- C10H12Ti2O8S2 (space group P-1): ML-r²SCAN+rVV10 electron mass (along c) 10.1 m_e
- Tl2PtCl4 (space group P4/mmm): ML-r²SCAN+rVV10 electron mass (along c) 0.75 m_e
- Sb2P3NF6 (space group P4_2/n): ML-r²SCAN+rVV10 electron mass (along c) 1.68 m_e
- CdCoCl4 (space group P6/m): ML-r²SCAN+U+rVV10 electron mass (along c) 17.7 m_e
- BaIn2Te2Se2 (space group Cccm): ML-r²SCAN+rVV10 electron mass (along c) 0.38 m_e
- BaCa2PdO5 (space group Immm): ML-r2SCAN meta-GGA electron mass (along c) 2.21 m_e
- LiMn3CrO8 (space group P-1): ML-r²SCAN+U electron mass (along c) 2.68 m_e
- CsLi4Ta2AgO8 (space group I-42m): ML-r2SCAN meta-GGA electron mass (along c) 0.82 m_e